ML-r2SCAN+rVV10 gives melt-quenched amorphous Si₃₂Ge₁.₃O₆₆.₇ (remark: a learned potential made the glass) a Young's modulus (Y) of 67 GPa.

ML-r2SCAN+rVV10 predicts that melt-quenched amorphous Zr₁₈.₅Bi₁₃.₉Hf₃.₂O₆₄.₃ (remark: a learned potential made the glass) has a Young's modulus (Y) of 89 GPa.

ML-DFT (r2SCAN) gives amorphous Ni42N35Ge23 (remark: a learned potential made the glass; the modulus is about 15% above a fully relaxed glass's) a Young's modulus (Y) of 93 GPa.

ML-DFT (r2SCAN) predicts that amorphous cobalt-lanthanum (73 at.% Co and 27 at.% La) (remark: a learned potential made the glass; the modulus is about 15% above a fully relaxed glass's) has a Young's modulus (Y) of 63 GPa.

ML-r2SCAN+rVV10 gives amorphous Cu63Al37 oxide (remark: a learned potential made the glass) a Young's modulus (Y) of 98 GPa.

ML-DFT (r2SCAN) gives amorphous iron-gallium-boron (85 at.% Fe, 7 at.% Ga and 8 at.% B) (remark: a learned potential made the glass; the modulus is about 15% above a fully relaxed glass's) a Young's modulus (Y) of 144 GPa.

ML-r2SCAN+rVV10 predicts that amorphous In82Si18 oxynitride with 5% N (remark: a learned potential made the glass) has a Young's modulus (Y) of 101 GPa.

ML-r2SCAN+rVV10 predicts that amorphous (HfO₂)₀.₇₈₂(TiO₂)₀.₂₀₃(Lu₂O₃)₀.₀₁₅ (remark: a learned potential made the glass) has a Young's modulus (Y) of 145 GPa.

ML-DFT (r2SCAN) gives melt-quenched amorphous molybdenum-platinum-tellurium (24 at.% Mo, 6 at.% Pt and 70 at.% Te) (remark: a learned potential made the glass; the modulus is about 15% above a fully relaxed glass's) a Young's modulus (Y) of 30.4 GPa.

ML-r2SCAN+rVV10 gives melt-quenched amorphous Al₃₃.₃Li₁₁.₁O₅₅.₆ (remark: a learned potential made the glass) a Young's modulus (Y) of 129 GPa.

ML-DFT (r2SCAN) gives amorphous zirconium-germanium (66 at.% Zr and 34 at.% Ge) (remark: a learned potential made the glass; the modulus is about 15% above a fully relaxed glass's) a Young's modulus (Y) of 116 GPa.

ML-r2SCAN+rVV10 gives amorphous Pb52Te23Se25 (remark: a learned potential made the glass) a Young's modulus (Y) of 24.5 GPa.